Estimated by a model fitted to DFT

Within ML-estimated HSE06, the Sn-on-In substitution next to an interstitial Fe atom in bixbyite In2O3 (space group Ia-3) (remark: shallow levels aren't counted) is found to have a distance of the +2/+1 level below the conduction band of 0.47 eV.